Approximate values: calculated results with some random noise added.

For the ΔE_seg (deepest site) of B in Ta at 550 K, approximate r2SCAN yields -3.02 eV.
Method: approximate r2SCAN; property: ΔE_seg (deepest site); structure: Ti alloyed with Br (T = 750 K); value: about -0.93 eV.
The approximate r2SCAN ΔE_seg (deepest site) for Cu alloyed with O (T = 600 K) is about -1.4 eV.
Method: approximate r2SCAN; property: ΔE_seg (deepest site); structure: Ni alloyed with W (T = 700 K); value: -0.33 eV.
For Al in Au at 700 K, the ΔE_seg (deepest site) expected from approximate r2SCAN is about 0.08 eV.
For Mo alloyed with Pb (T = 650 K), approximate r2SCAN gives the ΔE_seg (deepest site) as -1.9 eV.
If approximate r2SCAN is used for Cd in Mo at 500 K, the resulting ΔE_seg (deepest site) is -1.25 eV.
With exchange and correlation described by approximate r2SCAN, the ΔE_seg (deepest site) for vanadium in Rh at 800 K is -0.22 eV.
The table lists the approximate r2SCAN ΔE_seg (deepest site) for Al alloyed with Cr (T = 850 K) as about 0.19 eV.
The predicted ΔE_seg (deepest site) for W alloyed with Sb (T = 400 K), using approximate r2SCAN, is -2.3 eV.
The approximate r2SCAN number for the ΔE_seg (deepest site) of Li in an hcp Co matrix (T = 550 K) is -0.40 eV.
